Calculated results with some random noise added

At the approximate HSE06 level, C on O's site next to Fe on Ga's site in beta-Ga2O3 (C2/m) (remark: the host may rearrange around C_O–Fe_Ga(+6); C_O–Fe_Ga(+6) may not be converged; the host may rearrange around C_O–Fe_Ga(+5); C_O–Fe_Ga(+5) may not be converged) shows a ε(+6/+5) − E_V of 1.04 eV.

According to approximate HSE06, a nearest-neighbor pair of substitutional S on the C sublattice and Be in place of one Si atom in 4H-SiC has a thermodynamic charge transition level (+1/0) from the valence band of -0.37 eV.

According to approximate HSE06, substitutional N on the O sublattice next to Nb at a Zr site in monoclinic ZrO2 (P21/c) has a -1/-2 level relative to the VBM of 4.85 eV.

At the approximate HSE06 level, a complex of C on the O sublattice and substitutional C on the O site at nearest-neighbour separation in bixbyite In2O3 (remark: a level of C_O–C_O may be missing) shows a E(+4/+2) − E_VBM of 1.5 eV.

At the approximate HSE06 level, a single C vacancy with one B atom in place of a host C atom as its nearest neighbour in C (Fd-3m) shows a transition level for +1/0 relative to the VBM of 0.16 eV.

At the approximate HSE06 level, the W_Hf-O_i pair in monoclinic HfO2 shows a 0/-1 ionization level above the VBM of 3.11 eV.

According to approximate HSE06, S on O's site next to a vacancy of O in wurtzite ZnO has a +2/0 level relative to the VBM of 1.01 eV.

According to approximate HSE06, phosphorus at a silicon site in beta-Si3N4 (P63/m) (remark: some electrons of P_Si(-3) may be the host's own) has a thermodynamic -1/-3 level above the valence band of 4.62 eV.